Estimated by a model fitted to DFT

- zinc-blende indium monophosphide in F-43m, Zr<sub>In</sub>–Si<sub>In</sub> complex: ML-estimated DFT-HSE06 binding energy E<sub>b</sub> (positive means attraction) for E<sub>F</sub> at midgap -0.28 eV
- wurtzite AlN in P63mc, Ag on Al's site next to interstitial Cr: estimated DFT-HSE06 binding energy E<sub>b</sub> (positive means attraction) for (Ag<sub>Al</sub>–Cr<sub>i</sub>)<sup>+1</sup> formed from Ag<sub>Al</sub><sup>-1</sup> + Cr<sub>i</sub><sup>+2</sup> 2.32 eV
- 4H-carborundum, Sn<sub>Si</sub>–P<sub>Si</sub> complex: estimated DFT-HSE06 binding energy E<sub>b</sub> (positive means attraction) for (P<sub>Si</sub>–Sn<sub>Si</sub>)<sup>+1</sup> formed from P<sub>Si</sub><sup>+1</sup> + Sn<sub>Si</sub><sup>0</sup> 0.03 eV
- ordered Hf<sub>0.5</sub>Zr<sub>0.5</sub>O<sub>2</sub> in Pc, K<sub>i</sub>–As<sub>Zr</sub> complex, an ordered alloy: ML-predicted DFT-HSE06 (remark: shallow levels aren't counted) E<sub>CBM</sub> - E(+2/0) 2.31 eV
- α-quartz SiO2 in P3221, interstitial Fe next to interstitial Na: ML-predicted DFT-HSE06 binding energy E<sub>b</sub> (positive means attraction) for E<sub>F</sub> at the VBM -1.72 eV
- monoclinic hafnium(IV) oxide, Si<sub>Hf</sub>–Cu<sub>Hf</sub> complex: surrogate DFT-HSE06 binding energy E<sub>b</sub> (positive means attraction) for (Cu<sub>Hf</sub>–Si<sub>Hf</sub>)<sup>+1</sup> formed from Cu<sub>Hf</sub><sup>0</sup> + Si<sub>Hf</sub><sup>+1</sup> 0.99 eV
- monoclinic gallium sesquioxide, Sn<sub>Ga</sub>–Re<sub>Ga</sub> complex: surrogate DFT-HSE06 (remark: shallow levels aren't counted) E(+3/+2) - E<sub>VBM</sub> 2.18 eV
- alpha-aluminum(III) oxide, Fe<sub>i</sub>–C<sub>O</sub> complex: ML-predicted DFT-HSE06 binding energy E<sub>b</sub> (positive means attraction) for (C<sub>O</sub>–Fe<sub>i</sub>)<sup>+6</sup> formed from C<sub>O</sub><sup>+3</sup> + Fe<sub>i</sub><sup>+3</sup> -1.7 eV
- C in Fd-3m, Si on C's site next to Sn on C's site: ML-DFT-HSE06 binding energy E<sub>b</sub> (positive means attraction) for (Si<sub>C</sub>–Sn<sub>C</sub>)<sup>+2</sup> formed from Si<sub>C</sub><sup>0</sup> + Sn<sub>C</sub><sup>0</sup> + 2 h⁺ -1.79 eV
- wurtzite beryllium monoxide, Zr<sub>Be</sub>–B<sub>Be</sub> complex: estimated DFT-HSE06 (remark: shallow levels aren't counted) E<sub>CBM</sub> - E(+1/-1) 2.72 eV
- wurtzite GaN in P63mc, Ca on Ga's site next to Sc on Ga's site: ML-DFT-HSE06 (remark: shallow levels aren't counted) E<sub>CBM</sub> - E(+1/0) 3.13 eV
- c-boron nitride, H<sub>i</sub>–Ba<sub>B</sub> complex: ML-estimated DFT-HSE06 binding energy E<sub>b</sub> (positive means attraction) for (Ba<sub>B</sub>–H<sub>i</sub>)<sup>0</sup> formed from Ba<sub>B</sub><sup>-1</sup> + H<sub>i</sub><sup>+1</sup> 2.81 eV
- bulk 2H-tungsten(IV) selenide in P6<sub>3</sub>/mmc, interstitial Ru diffusion, q=+2: ML-estimated DFT-HSE06 migration barrier 1.56 eV
- m-zirconium(IV) oxide, Cd<sub>Zr</sub>–Ca<sub>Zr</sub> complex: surrogate DFT-HSE06 binding energy E<sub>b</sub> (positive means attraction) for (Ca<sub>Zr</sub>–Cd<sub>Zr</sub>)<sup>-1</sup> formed from Ca<sub>Zr</sub><sup>0</sup> + Cd<sub>Zr</sub><sup>-1</sup> 1 eV
- B1 magnesium monoxide, Zn<sub>Mg</sub>–Ca<sub>Mg</sub> complex: estimated DFT-HSE06 binding energy E<sub>b</sub> (positive means attraction) for E<sub>F</sub> at the CBM 0.13 eV
- zinc-blende ZnS in F-43m, interstitial Sr diffusion, q=+2: ML-estimated DFT-r2SCAN migration barrier 1.2 eV
- diamond cubic elemental silicon in Fd-3m, vanadium in an interstitial position adjacent to Bi at a substitutional site: surrogate DFT-HSE06 (remark: shallow levels aren't counted) E(+1/0) - E<sub>VBM</sub> 0.81 eV
- rutile (titanium(IV) oxide), Ga<sub>Ti</sub>–Cl<sub>O</sub> complex: ML-estimated DFT-HSE06 binding energy E<sub>b</sub> (positive means attraction) for (Cl<sub>O</sub>–Ga<sub>Ti</sub>)<sup>0</sup> formed from Cl<sub>O</sub><sup>+1</sup> + Ga<sub>Ti</sub><sup>-1</sup> 0.39 eV
- wurtzite zinc monoxide in P6<sub>3</sub>mc, Fe<sub>i</sub>–Ge<sub>Zn</sub> complex: surrogate DFT-HSE06 (remark: shallow levels aren't counted) E(+3/+2) - E<sub>VBM</sub> 1.27 eV
- cubic Y2O3 in Ia-3, P on Y's site next to interstitial O: ML-predicted DFT-HSE06 (remark: shallow levels aren't counted) E(+2/0) - E<sub>VBM</sub> 1.43 eV